InGeO3 (R-3) was studied in ML-r2SCAN, where its ion-clamped dielectric constant (r²SCAN) equals 4.19.